| Crystal | Space group | System | Functional | Phonon thermal conductivity for a grain size of 100 nm [W/m-K] |
|---|---|---|---|---|
| FeKPO4 | Pnma, #62 | calculated at 300 K | ML-r²SCAN+U | 1.33 |
| Cu2SiSnHgSe3 | P-1, #2 | calculated at 300 K | ML-DFT-r2SCAN | 0.50 |
| MgSrBaSbP | Cmc21, #36 | calculated at 300 K | ML-r²SCAN+rVV10 | 1.73 |
| Cs2KNp3O12 | R-3m | at 300 K | ML-DFT-r2SCAN | 1.33 |
| Mg7H12Br2 | P-6, #174 | calculated at 300 K | ML-DFT-r2SCAN | 3.33 |
| ScSI | R-3m, #166 | calculated at 300 K | ML-r²SCAN+rVV10 | 2.85 |
| Nb3AgO8 | Cmcm, #63 | calculated at 300 K | ML-DFT-r2SCAN | 1.80 |
| Ba5Ca2Si4N10 | R3m | at 300 K | ML-DFT-r2SCAN | 1.34 |
| SrY2O4 | P43212 | at 300 K | ML-DFT-r2SCAN | 3.34 |
| CrFe2O5 | C2/c, #15 | calculated at 300 K | ML-r²SCAN+U | 5.1 |
| BaN3Br | P21/m, #11 | calculated at 300 K | ML-DFT-r2SCAN | 1.24 |
| CuBe2O3 | Imm2, #44 | calculated at 300 K | ML-DFT-r2SCAN | 23.8 |